Formula	Symmetry	Method	rms band velocity at the Fermi level [×10⁵ m/s]
intermetallic Hf5ScZn2	No. 139	ML-r2SCAN	3.2
MgPdSe6	R-3	ML-r2SCAN+rVV10	3.6
ZrHf3Ga2C2 (zirconium hafnium gallium carbide)	No. 156	ML-r2SCAN	6.3
Gd5LuHf2C5	C2/m	ML-r2SCAN	2.8
intermetallic Ti3Co8Pt	No. 156	ML-r2SCAN	1.7
Mn2Zn6B (manganese zinc boride)	No. 123	ML-r2SCAN	6.2
intermetallic Sc2Mo5Ru	No. 164	ML-r2SCAN	4.6
La6As3P2O	No. 12	ML-r2SCAN+rVV10	5.9
intermetallic YScIrZn	No. 216	ML-r2SCAN	5.9
intermetallic MnPdAuGa	No. 115	ML-r2SCAN	8
intermetallic LaTaIr2	No. 123	ML-r2SCAN	5.0
NbNi3B2 (niobium nickel boride)	No. 191	ML-r2SCAN	3.7
intermetallic DyCuAl	No. 62	ML-r2SCAN	3.8
Ga3RhP2 (gallium rhodium phosphide)	No. 26	ML-r2SCAN	5.4
intermetallic DyFeAl5	No. 123	ML-r2SCAN	4.3
Sc3InGa4CuNi3Ru3	No. 115	ML-r2SCAN	4.5
Lu6Sn2OSr	No. 225	ML-r2SCAN	4.2
intermetallic Au5Zn	No. 155	ML-r2SCAN	12
InIrO3 (indium iridium oxide)	No. 47	ML-r2SCAN	2.9
Ag3SiSe4	Pmn21	ML-r2SCAN+rVV10	2.0
Y2CuN (yttrium copper nitride)	No. 63	ML-r2SCAN	3.7
Sr2PtAs2 (strontium platinum arsenide)	No. 107	ML-r2SCAN	4.4
InTa4Se8	F-43m	ML-r2SCAN+rVV10	1.5
intermetallic HfNb2Rh8Al	No. 115	ML-r2SCAN	3.5
La3Ru2Pd2Au4	Immm	ML-r2SCAN	4.0
SrScPt2	P63/mmc	ML-r2SCAN	5.6
intermetallic AuNi9Ga2	No. 31	ML-r2SCAN	2.7
SrLa3Mg3Fe2	Imm2	ML-r2SCAN	2.1
YCo4Ge6	I-42m	ML-r2SCAN	3.2
intermetallic Pt5InGa	No. 111	ML-r2SCAN	4.4
Mn7Co	I4/mmm	ML-r2SCAN	3.1
Ni2Rh4PdPt2	C2/m	ML-r2SCAN	3.5